Estimates for ideal, clean interfaces

zabuyelite-type Li2CO3 (001) covered by Cu3Au (111) by estimated r²SCAN+rVV10 (remark: this method failed a lab check: a work of adhesion's change between two substrates) => W_sep 0.5 J/m^2
rhombohedral Y2C (0001) on cubic TiIr3 (110) by estimated r²SCAN+rVV10 => W_sep 3.8 J/m^2